- ordered Ba0.5Ca1.5Ga (#65): ML-r2SCAN meta-GGA bulk modulus 24.9 GPa